Rough figures, taken from calculations and perturbed at random.

Estimated complex binding energy for neutral pair from neutral constituents (energy cost of separating the pair) for a defect pair of a lithium dopant on a gallium site and a beryllium interstitial defect in GaN (remark: Li_Ga–Be_i(0) can rearrange into a lower defect; Li_Ga–Be_i(0) is lower with its parts further apart; Li_Ga–Be_i can rearrange into a lower defect) (approximate HSE06): about 8.43 eV.
What does approximate HSE06 give for the complex binding energy for neutral pair from neutral constituents (energy cost of separating the pair) of a defect pair of a substitutional carbon dopant and an oxygen interstitial defect in Si? about -0.01 eV.
For a defect pair of a carbon dopant on a nitrogen site and an oxygen dopant on a nitrogen site in AlN, the approximate HSE06 complex binding energy for neutral pair from neutral constituents (energy cost of separating the pair) is about 4.43 eV.
With exchange and correlation described by approximate HSE06, the complex binding energy for neutral pair from neutral constituents (energy cost of separating the pair) for a defect pair of a nitrogen dopant on an oxygen site and a hydrogen interstitial defect in InGaZnO4 (#10, ordered alloy) is 2.0 eV.
This section concerns a defect pair of an aluminum dopant on a silicon site and a phosphorus dopant on a silicon site in 4H-SiC, whose complex binding energy for neutral pair from neutral constituents (energy cost of separating the pair) in approximate HSE06 is about 3.39 eV.
This section concerns Sc on Al's site next to a vacancy of Al in wurtzite AlN (P63mc) (remark: Sc_Al–v_Al can rearrange into a lower defect; v_Al can rearrange into a lower defect), whose complex binding energy for neutral pair from neutral constituents (energy cost of separating the pair) in approximate HSE06 is about -0.29 eV.
Based on approximate HSE06, the complex binding energy for neutral pair from neutral constituents (energy cost of separating the pair) for a defect pair of a tantalum dopant on a molybdenum site and a hydrogen interstitial defect in 2H-MoS2 (#194) is estimated at about 1.88 eV.
Note on a defect pair of an arsenic dopant on a nitrogen site and a tin dopant on a gallium site in GaN: complex binding energy for neutral pair from neutral constituents (energy cost of separating the pair) with approximate HSE06 is 0.0 eV.
